Approximate values from a learned model for real and hypothetical materials

At the ML-DD-RSH-CAM level, Cr replacing In in trigonal InAlAs₂ in P321, #150 (remark: further charges may be stable) shows a (-/0) defect level above the top of the valence band of 0.75 eV. At the ML-r2SCAN meta-GGA level, glassy SiTaAlON (32.3 at.% Si, 2.2 at.% Ta, 2.6 at.% Al, 40.2 at.% O and 22.6 at.% N) (remark: a learned potential made the glass) shows a ΔE_form of -2.14 eV atom⁻¹. At the ML-r2SCAN meta-GGA level, AgCuO in Pnma shows an optical dielectric constant of 7.89. According to ML-r²SCAN+U+rVV10, orthorhombic Ba₃Mn₂TaO₉ in Pbcn, #60 has a modulus of elasticity in shear of 84 GPa. At the ML-r2SCAN meta-GGA level, a neutral Sr monovacancy in trigonal Sr₂PdC₆H₃ in P3̄c1, #165 (strontium-rich environment) shows a formation enthalpy of 3.33 eV. At the ML-RPBE level, the (011) surface of monoclinic Si₂SnO₆ in P2₁/c, #14 shows a DFT (RPBE) adsorption energy for H* of -0.41 eV. According to ML-r²SCAN+rVV10, monoclinic Pb₂O₃(100) with an orthorhombic Ag₂SeO₄(011) overlayer (remark: this method failed a lab check) has an interface separation energy of 0.74 J m-2. According to ML-r2SCAN meta-GGA, Fr6K7Pt2Rh3F30 in P-1 (at 300 K) has an isotopically pure lattice thermal conductivity of 0.54 W/(m·K). At the ML-r²SCAN+U level, trigonal MnIrSiO₆ in P3̄1c, #163 shows a bulk modulus B of 166 GPa. At the ML-r2SCAN meta-GGA level, crystalline Pd3AlC4 on amorphous Al2O3 with 7 O/nm² between them (remark: a learned potential made the glass) shows a rigid work of separation of 2.27 J m-2. At the ML-r²SCAN+rVV10 with HSE06 band edges level, In on Se's site in BaIn2Se4 in Fddd (remark: further charges may be stable) shows a (-/0) defect level above the top of the valence band of 2.14 eV. According to ML-r2SCAN meta-GGA, rhombohedral V₆Si₂AsSe₃ in R3̄m, #166 has a predicted energy gap of 0.00 eV. According to ML-r²SCAN+U, monoclinic IrZn₂TlO₈ in P2/c, #13 has an average electron effective mass of 1.87 m0. According to an ML model of a dielectric-dependent hybrid with spin–orbit coupling, β-Al0.75In0.25GaO3/β-Al0.5In0.25Ga1.25O3 on β-Al0.5In0.25Ga1.25O3(001) (remark: this method failed a lab check) has a conduction-band offset (β-Al₀.₅In₀.₂₅Ga₁.₂₅O₃ minus β-Al₀.₇₅In₀.₂₅GaO₃) of -0.24 eV. At the ML-r²SCAN+rVV10 with HSE06 band edges level, tetragonal CoPt(001)/cubic AlSb(111)B, fit 2 (remark: this method failed a lab check) shows an Ec − EF at the interface of 1.11 eV. According to ML-r²SCAN+rVV10, glassy niobium zirconium titanium oxide (Zr/(Nb+Zr+Ti) = 0.3, Ti/(Nb+Zr+Ti) = 0.12) (remark: a learned potential made the glass) has a per-atom formation energy of -3.13 eV atom⁻¹.